Estimated by a model fitted to DFT

Formula  Theory  Remark  Result
trigonal SiTe2 (0001)/cubic FeRh (111) stack  ML-r2SCAN+rVV10  -  work of separation (WoS) 2.33 J m⁻²
Im-3m Mo(110) on Fd-3m YPt2(110)  ML-r2SCAN+rVV10  -  work of separation (WoS) 4.09 J m⁻²
Pm-3n Nb3Au(100) on P4/mmm FePt(001)  ML-r2SCAN+rVV10  -  work of separation (WoS) 5.09 J m⁻²
Ba (110) on rutile-structured IrO2 (101)  ML-r2SCAN+rVV10  this method has passed no lab check, and failed one on pairs that react  interfacial cleavage energy 3.14 J m⁻²
cubic CoSi2 (110)/cubic MgAg (110) stack  ML-r2SCAN+rVV10  -  work of separation (WoS) 2.34 J m⁻²
cubic ZrB12 (111)/rhombohedral Bi (01-15) stack  ML-r2SCAN+rVV10  -  work of separation (WoS) 1.58 J m⁻²
cubic PmPo (100)/tetragonal Zr2Ni (110) stack  ML-r2SCAN+rVV10  -  work of separation (WoS) 2.12 J m⁻²
orthorhombic V3B4 (110)/rhombohedral Bi2Te3 (0001) stack  ML-r2SCAN+rVV10  this method failed a lab check: work of separation  work of separation (WoS) 1.15 J m⁻²
TiSi2 (021) [Cmcm]/cubic ScS (100) stack  ML-r2SCAN+rVV10  -  work of separation (WoS) 1.44 J m⁻²
orthorhombic BeAl2O4 (010)/cubic GaN (100) stack  ML-r2SCAN+rVV10  -  work of separation (WoS) 1.78 J m⁻²
cubic YB6 (110)/cubic VN (100) stack  ML-r2SCAN+rVV10  -  work of separation (WoS) 2.32 J m⁻²
cubic LiGa (100)/tetragonal WB (112) stack  ML-r2SCAN+rVV10  -  work of separation (WoS) 2.72 J m⁻²
cubic TlBr (110)/trigonal CaMg2Sb2 (0001) stack  ML-r2SCAN+rVV10  -  work of separation (WoS) 0.62 J m⁻²
tetragonal Cu2ZnSnS4 (100)/tetragonal CaGeN2 (001) stack  ML-r2SCAN+rVV10  -  work of separation (WoS) 1.51 J m⁻²
tetragonal FePt (001)/cubic LaS (100) stack  ML-r2SCAN+rVV10  -  work of separation (WoS) 1.89 J m⁻²
hexagonal C (0001)/orthorhombic SrZnO2 (001) stack  ML-r2SCAN+rVV10  this method failed a lab check: work of separation  work of separation (WoS) 0.37 J m⁻²
cubic BaSnO3 (110)/rhombohedral SrZrN2 (10-14) stack  ML-r2SCAN+rVV10  -  work of separation (WoS) 1.46 J m⁻²
hexagonal Cr2AlC (0001)/tetragonal PbClF (001) stack  ML-r2SCAN+rVV10  this method failed a lab check: work of separation  work of separation (WoS) 1.01 J m⁻²
trigonal Ni2In3 (10-10)/tetragonal In (001) stack  ML-r2SCAN+rVV10  -  work of separation (WoS) 2.08 J m⁻²
hexagonal Ti2InN (0001)/cubic Al (100) stack  ML-r2SCAN+rVV10  -  work of separation (WoS) 4.1 J m⁻²
cubic Ni3Ge (110)/cubic Au (110) stack  ML-r2SCAN+rVV10  -  work of separation (WoS) 3.18 J m⁻²
monoclinic Ni3Sn4 (100)/tetragonal BaTiO3 (100) stack  ML-r2SCAN+rVV10  this method failed a lab check: work of separation  work of separation (WoS) 1.47 J m⁻²
trigonal Ti3O (0001)/rhombohedral YOF (0001) stack  ML-r2SCAN+rVV10  this method failed a lab check: work of separation  work of separation (WoS) 1.18 J m⁻²
hexagonal ZrNi3 (0001)/rhombohedral MgAl2Se4 (0001) stack  ML-r2SCAN+rVV10  this method failed a lab check: work of separation  work of separation (WoS) 0.66 J m⁻²